Properties predicted by machine learning (not simulated directly):

With ML-r2SCAN+rVV10, we obtain for the (110) surface plane of Cl<sub>3</sub>Dy<sub>2</sub>N (space group Pbcn) (remark: 4f levels left out) an ionization potential (IP) of 6.68 eV.
With ML-r2SCAN, we obtain for the (11-23) surface plane of KLa<sub>12</sub>O<sub>24</sub>Sn<sub>2</sub>V (space group R3) an ionization potential (IP) of 2.84 eV.